Machine-learning estimates, not calculations

surrogate r²SCAN+rVV10 gives Nb$_{2}$Se (001) (C2/m)/MgAl$_{2}$O$_{4}$ (110) (Fd$\bar{3}$m) (remark: this method failed a lab check: work of separation) a work of separation of 0.82 J/m².
surrogate r²SCAN+rVV10 gives CoSi (111) (P2$_{1}$3)/Ti$_{3}$B$_{4}$ (001) (Immm) a work of separation of 4.29 J/m².